Formula	Symmetry	Theory	Width of the energy range where the principal components of Re ε differ in sign [eV]
Ca3MgAl3Si2	#189	ML-r2SCAN meta-GGA	0.000
Nd2MgGa2	#12	ML-r2SCAN meta-GGA	0.000
ScNiIn2	#63	ML-r2SCAN meta-GGA	0.000
Sr5NiIn4	P4/mmm	ML-r2SCAN meta-GGA	0.000
LaCoAl4	#51	ML-r2SCAN meta-GGA	0.000
Ga7GeBi16Pd8	#194	ML-r2SCAN meta-GGA	0.000
Co6Ta2Rh	#147	ML-r2SCAN meta-GGA	0.000
Ir2RuPt3Hg4	#115	ML-r2SCAN meta-GGA	0.000
Pd2AgSc3	P4/mmm	ML-r2SCAN meta-GGA	0.000
HfRh2Pt	#63	ML-r2SCAN meta-GGA	0.000
Lu3TiV2S6	#160	ML-r2SCAN meta-GGA	0.000
La4Sn2Ge	#139	ML-r2SCAN meta-GGA	0.000
Pt3Ag	#166	ML-r2SCAN meta-GGA	0.000
Ti4Ni2Pt3	Cmmm	ML-r2SCAN meta-GGA	0.000
La2MgIn3	#69	ML-r2SCAN meta-GGA	0.000
ZrRhGa	#189	ML-r2SCAN meta-GGA	0.000
Rh3CuIr2	#156	ML-r2SCAN meta-GGA	0.000
Sc6Ni5Cu	#65	ML-r2SCAN meta-GGA	0.000
PdAg2W8	#12	ML-r2SCAN meta-GGA	0.000
Co12Si5	#87	ML-r2SCAN meta-GGA	0.000
ZnRuIrPd	Pmmm	ML-r2SCAN meta-GGA	0.000
SrCo2Cu4Pd10Au6	#38	ML-r2SCAN meta-GGA	0.000
CrIn5Hg6PdPt3	#139	ML-r2SCAN meta-GGA	0.000
WCoPd2	#65	ML-r2SCAN meta-GGA	0.000
Mn2Pt5Sn	#186	ML-r2SCAN meta-GGA	0.000
Ba2Zn3Ga	#69	ML-r2SCAN meta-GGA	0.000
Mg2Zn16In	#160	ML-r2SCAN meta-GGA	0.000
Hf8Sc4Be35In28Pt5	#123	ML-r2SCAN meta-GGA	0.000
Hf3Al8CoNi6Pt2	#187	ML-r2SCAN meta-GGA	0.000
Mg2Pd2Ga	#6	ML-r2SCAN meta-GGA	0.000
titanium monoantimonide (TiSb)	#146	ML-r2SCAN meta-GGA	0.000
BaRhBiGa	#63	ML-r²SCAN+rVV10	0.000